Machine-learning estimates, not calculations

β-SiC, C vacancy adjacent to As on the Si sublattice | ML-predicted HSE06 (remark: shallow levels aren't counted) | +3/+2 transition level relative to the CBM (downward) 1.46 eV
corundum (Al2O3), Re replacing an Al atom next to Si on the O site | ML-estimated HSE06 (remark: shallow levels aren't counted) | E_C − ε(-3/-4) 0.17 eV
monoclinic HfO2 (P21/c), Nb occupying one Hf site adjacent to the Fe_i defect | ML-estimated HSE06 (remark: shallow levels aren't counted) | E_C − ε(-1/-2) 0.14 eV
fluorite CaF2, interstitial F atom directly beside Ge substituting for Ca | ML-predicted HSE06 (remark: shallow levels aren't counted) | distance of the +1/-1 level below the conduction band 4.18 eV